Neural-network predictions for known or invented materials.

ML-r2SCAN run on CrGaNi5PC3 in P1, triclinic finished: ΔEf with SOC = -0.08 eV per atom